These calculated values have been blurred a little, so none is exact.

Property: impurity energy at the interface relative to the Ge interior; system: an interfacial Ga_Ge or Ga_Si defect in the Ge/Si(111) heterostructure (at a coverage of 1.95 × 10¹⁴ atoms cm⁻²); approximate r²SCAN value: 0.08 eV.
What does approximate HSE06 give for the pairing energy (isolated defects minus complex) for Fermi level at the host's own trapped hole's level of a Mg atom occupying an In lattice site paired with an Al atom occupying an In lattice site in bixbyite In<sub>2</sub>O<sub>3</sub> (Ia-3) (remark: the host may rearrange around Al_In–Mg_In(+2); the host may rearrange around Mg_In(+1))? -0.1 eV.
The approximate HSE06 number for the pairing energy (isolated defects minus complex) for (F<sub>O</sub>–v<sub>O</sub>)<sup>2+</sup> from F<sub>O</sub><sup>+</sup> + v<sub>O</sub><sup>+</sup> of a missing O atom paired with a F atom occupying an O lattice site in cubic Sc<sub>2</sub>O<sub>3</sub> is 0.27 eV.
Result for the Si-doped Ir Σ11(113) GB (tight substitutional site), approximate r2SCAN (Ansatz, relaxing) level, ΔE<sub>seg</sub> per defect: about -0.2 eV.
Question: For a Ca atom occupying a Ga lattice site paired with an Al atom occupying a Ga lattice site in monoclinic Ga<sub>2</sub>O<sub>3</sub>, what is the pairing energy (isolated defects minus complex) for (Al<sub>Ga</sub>–Ca<sub>Ga</sub>)<sup>0</sup> from Al<sub>Ga</sub><sup>0</sup> + Ca<sub>Ga</sub><sup>0</sup> in approximate HSE06? Answer: 0.04 eV.
With the approximate r²SCAN functional, the impurity energy at the interface relative to the Ge interior for the Si<sub>0.5</sub>Ge<sub>0.5</sub>/Ge(001) heterojunction with an interfacial Ge or Si atom replaced by B (at a coverage of 0.78 × 10¹⁴ atoms cm⁻²) (remark: the alloy is an ordered stand-in) works out to about 0.08 eV.
The approximate r2SCAN (VASP, relaxed) ΔΦ<sub>Bn</sub> for the As-doped a-Ti<sub>0.50</sub>Si<sub>0.50</sub>/Si contact (sample 14, dopant on Si site 1 in plane 4, with 4 Si neighbors) is about -0.26 eV.
The pairing energy (isolated defects minus complex) for neutral pair from neutral constituents obtained with approximate HSE06 for a Hf atom occupying an In lattice site paired with an Al atom occupying a Ga lattice site in InGaZnO<sub>4</sub> (P2/m, long-range-ordered alloy) is about 0.02 eV.
For the pairing energy (isolated defects minus complex) for neutral pair from neutral constituents of Si on As's site next to Si on As's site in cubic BAs (F-43m), approximate HSE06 yields -0.55 eV.
The table lists the approximate r2SCAN with HSE06 band edges n-type SBH for CoAl/diamond(110) (remark: this method failed its lab check) as 4.2 eV.
We report the approximate r²SCAN partitioning energy (bulk Si<sub>0.5</sub>Ge<sub>0.5</sub> minus bulk Si) for boron occupying Ge or Si lattice sites at the interface of Si<sub>0.5</sub>Ge<sub>0.5</sub> on (111)-oriented silicon (at a coverage of 1.95 × 10¹⁴ atoms cm⁻²) (remark: the alloy is an ordered stand-in) as -0.33 eV.
The approximate r2SCAN+rVV10 with HSE06 band edges barrier height for holes going from AlAsO<sub>4</sub> to Sr<sub>3</sub>V<sub>2</sub>O<sub>8</sub> for Sr<sub>3</sub>V<sub>2</sub>O<sub>8</sub>(0001) [R-3m] with an AlAsO<sub>4</sub>(0001) [P3<sub>1</sub>21] overlayer is -1.50 eV.
The predicted E(0/+) - E<sub>VBM</sub> for a Si atom occupying a Zr lattice site paired with a Ga atom occupying a Zr lattice site in monoclinic ZrO<sub>2</sub> (P2<sub>1</sub>/c) (remark: the host may rearrange around Ga_Zr–Si_Zr(+1)), using approximate PBE0, is about 0.95 eV.
For the pairing energy (isolated defects minus complex) for neutral pair from neutral constituents of antisite Si on the C sublattice paired with an As atom occupying a Si lattice site in 4H-SiC (remark: As_Si–Si_C(+1) can rearrange into a lower defect; As_Si–Si_C can rearrange into a lower defect), approximate HSE06 yields about 0.17 eV.
In the approximate HSE06 description of substitutional O paired with substitutional B in cubic diamond (C), the E(-/0) - E<sub>VBM</sub> is 3.90 eV.
